Source of all values: a machine-learned model estimating the named method's output, not calculations or measurements. Some random noise has been added.

Estimated DFT-r2SCAN | Ni3Ge on Si (001) with Ni at an interstitial site at the interface (remark: an idealized interface) | segregation energy (negative when the best interface site is more stable than a site inside the semiconductor) | -1.87 eV
Result for an interface between amorphous B0.9Hf0.1O1.55 and Si (001) containing N substituting for Si (remark: an idealized interface; a learned potential made the glass), estimated DFT-r2SCAN level, interface segregation energy (referenced to the dopant inside the semiconductor, negative if the best interface site attracts it): -1.1 eV.
For the bulk-to-interface segregation energy of interstitial N where Ni2Ga3 (relaxed from COD 7221118) meets Ge (001) (remark: an idealized interface), estimated DFT-r2SCAN yields -1.7 eV.
The predicted interfacial segregation energy for the Zn interstitial at the boundary between SiGe3 (001) and a film of amorphous Ta0.8Zr0.2O2.4 (remark: an idealized interface; a learned potential made the glass), using estimated DFT-r2SCAN, is -2.0 eV.
Checked the estimated DFT-r2SCAN dopant segregation energy for substitutional Ge where CaSi meets Si (110) (remark: an idealized interface) and got -0.4 eV.
When substitutional C on the Si site at the junction of Sb and Si (001) (remark: an idealized interface) is treated with estimated DFT-r2SCAN, the interfacial dopant segregation energy is -0.1 eV.
For the dopant segregation energy (positive if the dopant prefers the semiconductor interior to every interface site) for an interstitial vanadium atom at the junction of HfN and Si (110) (remark: an idealized interface), the estimated DFT-r2SCAN value is -2.3 eV.
For the solute segregation energy (energy with the dopant at its preferred interface site less that with it in the semiconductor) of an interface between Ru (hcp) and SiGe (001) containing an extra S atom between lattice sites (remark: an idealized interface), estimated DFT-r2SCAN yields -3.8 eV.
